{"compound": "La3SbTe2", "space_group": "C2/m", "method": "ML-r2SCAN+rVV10", "ΔH_f [eV/atom]": -1.8}
{"compound": "olivine-type lithium nickel phosphate", "method": "ML-r2SCAN+rVV10", "ΔH_f [eV/atom]": -2.2}